Neither calculated nor measured, every value below is a machine-learned model's estimate of what the named method would find. Some random noise has been added.

Next is As on a host lattice site at the interface between C49-TiSi2 (C49) and Ge(111) (remark: an idealized interface), where surrogate DFT-r2SCAN puts the segregation energy (negative when the best interface site is more stable than a site inside the semiconductor) at -1.8 eV.
System: S occupying one Si site at the interface between HfGe (FeB type) and Si(100) (remark: an idealized interface); functional: surrogate DFT-r2SCAN; bulk-to-interface segregation energy: about -2.21 eV.
The surrogate DFT-r2SCAN prediction for the segregation energy (energy change on moving the dopant from inside the semiconductor to its most stable interface site) of an extra Cu atom between lattice sites at the interface between amorphous Tb2O3 and Si(100) (remark: an idealized interface; a learned potential made the glass) is about -1.29 eV.
Question: For interstitial Pd at the interface that Si(110) forms with V3Pd (remark: an idealized interface), what is the interface segregation energy (referenced to the dopant inside the semiconductor, negative if the best interface site attracts it) in surrogate DFT-r2SCAN? Answer: -2.0 eV.
Question: For a single Se atom replacing Si in the interfacial region of Mo3Ge/Si(100) (remark: an idealized interface), what is the interface segregation energy (referenced to the dopant inside the semiconductor, negative if the best interface site attracts it) in surrogate DFT-r2SCAN? Answer: -2.3 eV.
[surrogate DFT-r2SCAN] The best-site segregation energy for substitutional Bi at the interface that Si(111) forms with Lu3Si5 (AlB2 type with ordered vacancies) (remark: an idealized interface) is -0.9 eV.
